Rough figures, taken from calculations and perturbed at random

Formula & Case & Functional & Remark & Binding energy (positive if bound) for $\mathrm{S_{O}}^{4+}$ + $\mathrm{Si_{Hf}}^{0}$ -> ($\mathrm{S_{O}}$-$\mathrm{Si_{Hf}}$)$^{4+}$ [eV] \\
\hline
monoclinic HfO$_{2}$ & S substituting for O complexed with Si substituting for Hf & approximate HSE06 & S_O–Si_Hf(+4) has rearranged away from the named sites; a level of S_O–Si_Hf may be missing & 3.8 \\